According to ML-r²SCAN with HSE06 band edges, the La3S4/c-BN (001) interface (remark: this method failed a lab check) has a Schottky barrier height for electrons of 3.12 eV.
According to ML-r²SCAN with HSE06 band edges, the Ti2Pd3/AlGaN2 (0001) interface (remark: this method failed a lab check) has a Schottky barrier height for electrons of 1.29 eV.
According to ML-r²SCAN with HSE06 band edges, the V3B2/SiGe (110) interface (remark: this method failed a lab check) has a Schottky barrier height for electrons of 0.63 eV.
At the ML-r²SCAN with HSE06 band edges level, Ta3B4 on AlN(0001) (remark: this method failed a lab check) shows a Schottky barrier height for electrons of 2.83 eV.
According to ML-r²SCAN with HSE06 band edges, the IrSn2/aluminum phosphide (110) interface (remark: this method failed a lab check) has a Schottky barrier height for electrons of 0.89 eV.
According to ML-r²SCAN with HSE06 band edges, the molybdenum disilicide/H-terminated diamond (001) interface (remark: this method failed a lab check) has a Schottky barrier height for electrons of 4.91 eV.
At the ML-r²SCAN with HSE06 band edges level, the Ni2Ga3/4H-SiC (000-1) interface (remark: this method failed a lab check) shows a Schottky barrier height for electrons of 1.49 eV.
According to ML-r²SCAN with HSE06 band edges, the Mg3La/aluminum phosphide (110) interface (remark: this method failed a lab check) has a Schottky barrier height for electrons of 0.49 eV.
At the ML-r²SCAN with HSE06 band edges level, the calcium disilicide/AlGaN2 (0001) interface (remark: this method failed a lab check) shows a Schottky barrier height for electrons of 1.16 eV.
At the ML-r²SCAN with HSE06 band edges level, the ZrIr2/Cd2SeTe (001) interface (remark: this method failed a lab check) shows a Schottky barrier height for electrons of 0.03 eV.
At the ML-r²SCAN with HSE06 band edges level, the Ag3Sb/InAlAs2 (001) interface (remark: this method failed a lab check) shows a Schottky barrier height for electrons of 0.74 eV.
At the ML-r²SCAN with HSE06 band edges level, TiZn2 on Si(111) (remark: this method failed a lab check) shows a Schottky barrier height for electrons of 0.35 eV.
According to ML-r²SCAN with HSE06 band edges, the RhSb/aluminum nitride (0001) interface (remark: this method failed a lab check) has a Schottky barrier height for electrons of 2.20 eV.
At the ML-r²SCAN with HSE06 band edges level, the MoPt2Si3/AlGaN2 (10-10) interface (remark: this method failed a lab check) shows a Schottky barrier height for electrons of 1.54 eV.
At the ML-r²SCAN with HSE06 band edges level, RhSi on H-terminated diamond(001) (remark: this method failed a lab check) shows a Schottky barrier height for electrons of 4.89 eV.
According to ML-r²SCAN with HSE06 band edges, the rhenium/germanium (001) interface (remark: this method failed a lab check) has a Schottky barrier height for electrons of 0.59 eV.
According to ML-r²SCAN with HSE06 band edges, the RhGa/silicon (001) interface, with segregated As (remark: this method failed a lab check) has a Schottky barrier height for electrons of 0.48 eV.
According to ML-r²SCAN with HSE06 band edges, the niobium trialuminide/c-BN (110) interface (remark: this method failed a lab check) has a Schottky barrier height for electrons of 2.86 eV.
At the ML-r²SCAN with HSE06 band edges level, the Er3Si5/zinc oxide (10-10) interface (remark: this method failed a lab check; 4f levels left out) shows a Schottky barrier height for electrons of -0.40 eV.
According to ML-r²SCAN with HSE06 band edges, the Sc3CoC4/gallium nitride (000-1) interface (remark: this method failed a lab check) has a Schottky barrier height for electrons of 0.46 eV.
At the ML-r²SCAN with HSE06 band edges level, the PdCu/germanium (111) interface (remark: this method failed a lab check) shows a Schottky barrier height for electrons of 0.64 eV.
According to ML-r²SCAN with HSE06 band edges, the NiZn/6H-SiC (0001) interface (remark: this method failed a lab check) has a Schottky barrier height for electrons of 1.13 eV.
At the ML-r²SCAN with HSE06 band edges level, InP3 on SiGe(001) (remark: this method failed a lab check) shows a Schottky barrier height for electrons of 0.51 eV.
At the ML-r²SCAN with HSE06 band edges level, the ErAu/zinc oxide (0001) interface (remark: this method failed a lab check; 4f levels left out) shows a Schottky barrier height for electrons of -0.52 eV.